{"compound": "Cu6P5Pr2", "space_group": "#139", "method": "ML-r2SCAN meta-GGA", "bulk modulus B0 [GPa]": 114}
{"compound": "Nb12TiSi3", "space_group": "P-3m1", "method": "ML-r2SCAN meta-GGA", "bulk modulus B0 [GPa]": 178}